# Learned estimates of DFT results for materials that may not exist (not first-principles results)

P-3m1 Ag2F(10-10) on P21/c HfO2(111) by ML-r2SCAN+rVV10 with HSE06 band edges (remark: this method failed a lab check) -> φBn 3.02 eV
Ti3AlC2 (0001) [P63/mmc] contact to GaSb (111)B [F-43m], lattice match 2 by ML-r2SCAN+rVV10 with HSE06 band edges (remark: this method failed a lab check) -> φBn 0.54 eV
P63/mmc Pt2Si3(0001) on Ia-3 Lu2O3(110) by ML-r2SCAN+rVV10 with HSE06 band edges (remark: this method failed a lab check) -> φBn 1.73 eV
Au (111) [Fm-3m] contact to InN (110) [F-43m] by ML-r2SCAN+rVV10 with HSE06 band edges (remark: this method failed a lab check) -> φBn -0.56 eV
InTe (111) [Fm-3m] contact to LaTaO4 (100) [P21/c], lattice match 3 by ML-r2SCAN+rVV10 with HSE06 band edges (remark: this method failed a lab check) -> φBn 1.14 eV
NiSi2 (110) [Fm-3m] contact to SrWO4 (001) [I41/a] by ML-r2SCAN+rVV10 with HSE06 band edges (remark: this method failed a lab check) -> φBn 1.31 eV
TiN (100) [Fm-3m] contact to ZnSnO3 (11-20) [R3c] by ML-r2SCAN+rVV10 with HSE06 band edges (remark: this method failed a lab check) -> φBn -0.24 eV
PtCoO2 (01-12) [R-3m] contact to KO (010) [Cmce] by ML-r2SCAN+rVV10 with HSE06 band edges (remark: this method failed a lab check) -> φBn 3.20 eV
R-3m LiPb(11-20) on P63mc BeO(10-10) by ML-r2SCAN+rVV10 with HSE06 band edges (remark: this method failed a lab check) -> φBn 4.60 eV
TiSi2 (001) [Fddd] contact to InSe (0001) [P63/mmc] by ML-r2SCAN+rVV10 with HSE06 band edges (remark: this method failed a lab check) -> φBn -0.21 eV
Au (110) [Fm-3m] contact to K2SO4 (001) [Pnma] by ML-r2SCAN+rVV10 with HSE06 band edges (remark: this method failed a lab check) -> φBn 4.37 eV
Cmcm CrB(010) on R-3m CaCN2(01-12) by ML-r2SCAN+rVV10 with HSE06 band edges (remark: this method failed a lab check) -> φBn 1.97 eV
Fm-3m Co2FeAl(100) on Pbca ZnSb(001) by ML-r2SCAN+rVV10 with HSE06 band edges (remark: this method failed a lab check) -> φBn 0.50 eV
I4/mmm NbPd3(001) on F-43m ZrCoBi(110) by ML-r2SCAN+rVV10 with HSE06 band edges (remark: this method failed a lab check) -> φBn 0.49 eV
ZrMo2 (100) [Fd-3m] contact to ZrO2 (100) [Pca21] by ML-r2SCAN+rVV10 with HSE06 band edges (remark: this method failed a lab check) -> φBn 1.28 eV
Pm-3m TiIr3(110) on P63mc RhN(11-20) by ML-r2SCAN+rVV10 with HSE06 band edges (remark: this method failed a lab check) -> φBn 0.65 eV
Mg (0001) [P63/mmc] contact to KZnF3 (110) [Pm-3m] by ML-r2SCAN+rVV10 with HSE06 band edges (remark: this method failed a lab check) -> φBn 1.29 eV
CuAl (001) [C2/m] contact to La2O3 (01-11) [P-3m1] by ML-r2SCAN+rVV10 with HSE06 band edges (remark: this method failed a lab check) -> φBn 1.63 eV
ScAs (100) [Fm-3m] contact to MgO (100) [Fm-3m] by ML-r2SCAN+rVV10 with HSE06 band edges (remark: this method failed a lab check) -> φBn 3.49 eV
Cr2AlC (0001) [P63/mmc] contact to SrBi2Ta2O9 (100) [Cmc21], lattice match 2 by ML-r2SCAN+rVV10 with HSE06 band edges (remark: this method failed a lab check) -> φBn 1.01 eV
YNi2 (111) [Fd-3m] contact to Bi2Te3 (0001) [R-3m] by ML-r2SCAN+rVV10 with HSE06 band edges (remark: this method failed a lab check) -> φBn -0.55 eV
Fm-3m LaMg3(111) on F-43m InAs(110) by ML-r2SCAN+rVV10 with HSE06 band edges (remark: this method failed a lab check) -> φBn -0.39 eV
Co2FeAl (110) [Fm-3m] contact to AlGaAs2 (100) [P-4m2] [zincblende (110)] by ML-r2SCAN+rVV10 with HSE06 band edges (remark: this method failed a lab check) -> φBn 0.60 eV
Zr5Te4 (100) [I4/m] contact to GeO2 (10-10) [P3121] by ML-r2SCAN+rVV10 with HSE06 band edges (remark: this method failed a lab check) -> φBn 0.79 eV
MoN (10-10) [P63mc] contact to AgYTe2 (101) [P-421m] by ML-r2SCAN+rVV10 with HSE06 band edges (remark: this method failed a lab check) -> φBn 0.63 eV
C (0001) [P63/mmc] contact to LaAsTe (100) [Pnma] by ML-r2SCAN+rVV10 with HSE06 band edges (remark: this method failed a lab check) -> φBn 0.68 eV
WSi2 (110) [I4/mmm] contact to Ta3N5 (110) [Cmcm] by ML-r2SCAN+rVV10 with HSE06 band edges (remark: this method failed a lab check) -> φBn 0.32 eV
CoSi (100) [P213] contact to Ta3N5 (001) [Cmcm] by ML-r2SCAN+rVV10 with HSE06 band edges (remark: this method failed a lab check) -> φBn 0.46 eV
Zn (0001) [P63/mmc] contact to PbZrO3 (011) [Pbam] by ML-r2SCAN+rVV10 with HSE06 band edges (remark: this method failed a lab check) -> φBn 0.84 eV
Os (0001) [P63/mmc] contact to V2O5 (001) [P21/m] by ML-r2SCAN+rVV10 with HSE06 band edges (remark: this method failed a lab check) -> φBn 0.27 eV
AuSn (10-11) [P63/mmc] contact to GaP (110) [F-43m] by ML-r2SCAN+rVV10 with HSE06 band edges (remark: this method failed a lab check) -> φBn 1.42 eV
Nb5Si3 (110) [I4/mcm] contact to HgCdO2 (11-1) [C2/m] by ML-r2SCAN+rVV10 with HSE06 band edges (remark: this method failed a lab check) -> φBn -0.14 eV